Neither calculated nor measured, every value below is a machine-learned model's estimate of what the named method would find. Some random noise has been added.

We report the estimated DFT-r2SCAN best-site segregation energy for the ZrGe2/Si(001) interface with F at an interstitial site (remark: an idealized interface) as -1.96 eV.
The estimated DFT-r2SCAN value of the interface segregation energy (referenced to the dopant inside the semiconductor, negative if the best interface site attracts it) for a substitutional Sn atom at the junction of GdSi and Si(110) (remark: an idealized interface) is -1.1 eV.
If you need the segregation energy (energy change on moving the dopant from inside the semiconductor to its most stable interface site) for the V3Ge (relaxed from COD 1538974)/Si(001) interface with the Cr_i defect (remark: an idealized interface), estimated DFT-r2SCAN gives -2.4 eV.
In the estimated DFT-r2SCAN description of the Ti_i defect at the buried interface of In-covered Si(111) (remark: an idealized interface), the best-site segregation energy is about -0.5 eV.
Result for the B_Si substitutional defect sitting between the Sc5Si3 film and the SiGe(001) surface (remark: an idealized interface), estimated DFT-r2SCAN level, interface segregation energy (lowest-energy interface site minus semiconductor bulk site): -0.5 eV.
As for one Fe atom in an interstitial position sitting between the HfSi2 (C49) film and the Ge(110) surface (remark: an idealized interface), the bulk-to-interface segregation energy with estimated DFT-r2SCAN comes out at -3.8 eV.
For W at an interstitial site at the buried interface of TaC-covered Ge(110) (remark: an idealized interface), the estimated DFT-r2SCAN segregation energy (best interface site versus semiconductor bulk, negative values favour pile-up) is -3.65 eV.
The estimated DFT-r2SCAN result for the best-site segregation energy (interface minus semiconductor interior) of one Cr atom in an interstitial position placed at the YRh (relaxed from COD 2310893)-on-Si(001) interface (remark: an idealized interface) is about -1.6 eV.
Density functional theory with estimated DFT-r2SCAN puts the segregation energy (energy change on moving the dopant from inside the semiconductor to its most stable interface site) for H at an interstitial site at the interface of Si3Ge(001) with an overlayer of a-Al2O3 (remark: an idealized interface; a learned potential made the glass) at -1.2 eV.
Note that the estimated DFT-r2SCAN interface segregation energy for La on Ge(001) with Bi at a site normally held by Ge at the interface (remark: an idealized interface) is -2.0 eV.
Estimated DFT-r2SCAN predicts the segregation energy (best interface site versus semiconductor bulk, negative values favour pile-up) for VGe2 on Si(111) with the Ag_i defect at the interface (remark: an idealized interface) to be about -2.01 eV.
Applied to P at a site normally held by Si at the boundary between Si(001) and a film of Bi (arsenic type) (remark: an idealized interface), estimated DFT-r2SCAN gives the segregation energy (negative when the best interface site is more stable than a site inside the semiconductor) as -0.9 eV.
